Formula & Symmetry & System & Functional & Remark & Result \\
\hline
amorphous lanthanum tellurium boron oxide (La$_{0.61}$Te$_{0.28}$B$_{0.11}$O$_{1.64}$) & - & - & ML-r2SCAN+rVV10 & a learned potential made the glass & formation energy -2.84 eV atom⁻¹ \\
Ba4LaAg5 & P4/mmm & - & ML-r2SCAN & - & plasma frequency ω$_{p}$ 3.82 eV \\
tetragonal LaMnAuGe$_{2}$ & I$\bar{4}$m2 & - & ML-r2SCAN & - & plasma frequency ω$_{p}$ 3.30 eV \\
cubic Zr$_{6}$PdGe & Pm$\bar{3}$ & (211) slab & ML-r2SCAN & - & electron work function 3.54 eV \\
amorphous As11Sb11Ga15Se63 & - & - & an ML model of a learned potential & - & density ρ 4.73 g/cm³ \\
hexagonal copper monoxide & P6$_{3}$mc & vacancy on the Cu sublattice, Δμ at the growth limit of lowest defect ΔH$_{f}$ & ML-r2SCAN with HSE06 band edges & further charges may be stable & formation energy ΔE$_{f}$ with the Fermi level at the center of the bandgap 1.15 eV \\
PbZr$_{x}$Ti$_{1-x}$O$_{3}$ (x = 0.5)–CaSnO$_{3}$ heterointerface on PbSnO$_{3}$(001) & - & - & an ML model of a dielectric-dependent hybrid with spin–orbit coupling & this method failed a lab check & hole barrier from PbZr$_{0.5}$Ti$_{0.5}$O$_{3}$ into CaSnO$_{3}$ 1.57 eV \\
orthorhombic Mn$_{3}$Mo & Imm2 & - & ML-r2SCAN & - & bulk modulus K 112 GPa \\
cubic ZnIr$_{2}$Se$_{4}$ & Fd$\bar{3}$m & - & ML-HSE06 & - & high-frequency relative permittivity 10.8 \\
trigonal Nb$_{15}$MoN$_{16}$ & P$\bar{3}$m1 & (01$\bar{1}$1) slab & ML-r2SCAN & - & surface energy per unit area 2.38 J/m^2 \\
tetragonal K$_{2}$BeSnO$_{4}$ & I$\bar{4}$2m & - & ML-r2SCAN & without LO-TO splitting & highest-frequency Γ mode without LO–TO splitting 791 1/cm \\
monoclinic Rb$_{3}$SbO$_{6}$F$_{2}$ & P2$_{1}$ & - & ML-r2SCANh & - & ε$_{s}$ 6.26 \\
monoclinic Ca$_{2}$AlGa$_{2}$SnN$_{5}$ & C2/m & - & ML-r2SCAN & - & hole mass 0.97 m0 \\
rhombohedral Sr$_{2}$Cu$_{3}$PAt$_{4}$ & R$\bar{3}$m & - & ML-r2SCAN & - & high-frequency relative permittivity 6.51 \\
ZnMoO4 & P2/c & interstitial Zn, in the growth that favours it most & ML-r2SCAN with HSE06 band edges & further charges may be stable & formation energy ΔE$_{f}$ with the Fermi level at the center of the bandgap -0.53 eV \\
PtSc on amorphous HfO2 & - & - & ML-r2SCAN & a learned potential made the glass & W$_{sep}$ (unrelaxed) 3.13 J/m^2 \\
rhombohedral CdAlPSe & R3m & vacancy on the P sublattice & ML-HSE06 & further charges may be stable & (+/0) CTL above the VBM 1.44 eV \\
Ba2Sc2Al2PbS9 & P-1 & - & ML-r2SCAN & - & bulk modulus K 49.3 GPa \\
MgZnSi2O6 & C2/c & - & ML-r2SCAN & - & ε$_{s}$ 7.9 \\
monoclinic Mg$_{2}$HfSn$_{2}$Se$_{8}$ & P2$_{1}$ & - & ML-r2SCAN+rVV10 & - & CBM effective mass 0.42 m0 \\
orthorhombic AgAu$_{2}$Zn$_{3}$ & Cmmm & - & ML-r2SCAN & - & plasma frequency ω$_{p}$ 8.55 eV \\
Rh(111) contact to 1L ZrSe$_{3}$ & - & - & ML-r2SCAN+rVV10 & - & W$_{ad}$ (unrelaxed) 2.16 J/m^2 \\
orthorhombic Cu$_{2}$MoO$_{4}$ & Fddd & - & ML-HSE06 & - & high-frequency relative permittivity 4.57 \\
amorphous S-Ge-Sb (28 at.% Ge and 17 at.% Sb, balance S) & - & - & ML-r2SCAN+rVV10 & a learned potential made the glass & formation energy -0.19 eV atom⁻¹ \\
tetragonal Ni$_{3}$Pd$_{4}$Au & P4mm & - & ML-r2SCAN & - & rigidity modulus 59 GPa \\
CdAsP & C2 & - & ML-r2SCAN & - & high-frequency dielectric constant ε$_{∞}$ (r2SCAN) 12.1 \\
BaZnTe3O11 & Pbcn & - & ML-r2SCAN & - & directionally averaged lattice thermal conductivity κ$_{l}$ at 300 K for a monoisotopic composition (Peierls–Boltzmann equation, r2SCAN) 3.6 W/(m·K) \\
orthorhombic Nd$_{4}$Gd$_{12}$TeAs$_{12}$ & Cmmm & - & ML-r2SCAN+rVV10 & - & rigidity modulus 48.7 GPa \\
BaZr$_{x}$Ti$_{1-x}$O$_{3}$ (x = 0.25)–BaTiO$_{3}$ heterointerface on K$_{0.5}$Na$_{0.5}$Nb$_{0.5}$Sb$_{0.5}$O$_{3}$(001) & - & - & an ML model of a dielectric-dependent hybrid with spin–orbit coupling & this method failed a lab check & hole barrier from BaZr$_{0.25}$Ti$_{0.75}$O$_{3}$ into BaTiO$_{3}$ -0.32 eV \\
Sc$_{3}$Si$_{5}$ on top of 4H-SiC(000$\bar{1}$) & - & - & ML-r2SCAN & - & interfacial energy per unit area (γ$_{int}$) 1.30 J/m^2 \\
orthorhombic AlVO(BO$_{3}$) & Pnma & - & ML-r2SCAN+U & - & rigidity modulus 96 GPa \\
tetragonal Cs$_{2}$NaCu$_{2}$Cl$_{7}$ & I4/mmm & - & ML-r2SCAN+rVV10 & - & ΔE$_{f}$ -1.55 eV atom⁻¹ \\